Estimates, from a fitted model

For each compound: ML-estimated dielectric constant; ML-estimated volume modulus [gigapascals]; ML-estimated high-frequency dielectric constant; ML-estimated band gap energy [eV]
Ba$_{0.01}$Mg$_{2.99}$V$_{2}$O$_{8}$: 8.8 110 3.6 3.44
Ho$_{3}$Ta$_{3}$In$_{2}$Ag$_{2}$O$_{16}$: 27.3 150 4.4 3.47
Y$_{2}$MnCu$_{7}$Se$_{3}$O$_{18}$: 11.5 90 4.5 1.91
Ba3Dy2I9Cl3: 9.3 22 4.0 3.97
SiAg$_{6}$SeO$_{8}$: 10.0 90 4.6 1.66
SrCe$_{0.91}$Y$_{0.09}$O$_{2.975}$: 22.8 110 4.2 3.80
Sr3MgO4: 13.3 100 3.4 5.39
Sr$_{2}$SmNbO$_{6}$: 30.4 130 4.3 3.86
Ce$_{4}$FeSn$_{2}$Bi$_{2}$S$_{14}$: 24.9 54 7.8 1.11
BVO$_{4}$: 7.2 34 3.7 2.96
CaEuGaO$_{4}$ (I4/mmm): 15.9 130 3.9 3.39
Si$_{0.95}$Ge$_{0.05}$O$_{2}$: 4.63 44 2.4 8.18
CaSiSeO$_{5}$: 8.3 76 3.1 5.36
GaCoO$_{3}$ (Pnma): 14.3 230 5.4 2.02
NaLiMg$_{3}$Sc$_{6}$S$_{13}$: 14.5 68 5.6 2.78
Zn$_{2}$As$_{6}$W$_{3}$O$_{23}$: 12.0 64 4.0 3.58
Sr$_{3}$Nb$_{2}$O$_{2}$(TaO$_{4}$)$_{4}$ (P$\bar{1}$): 35.4 130 4.5 3.53
NaTaZnO4: 14.0 100 3.6 4.08
LaBr$_{6}$Cl$_{2}$: 5.9 11 3.8 2.64
Na$_{2}$H$_{2}$C: 7.1 21 3.3 3.22
CeTiNb$_{3}$O$_{11}$: 67 160 5.6 2.42
Ba$_{2}$O$_{7}$Ru$_{2}$Zn: 21.7 110 6.3 0.62
SrAl$_{2}$As$_{2}$O$_{7}$: 7.1 57 2.9 4.69
AgLaW$_{2}$O$_{8}$: 15.0 100 4.4 3.45